Estimated by a model fitted to DFT

[surrogate r2SCAN+rVV10] hexagonal titanium(10-11) on cubic iridium(111): separation work = 6.33 J m-2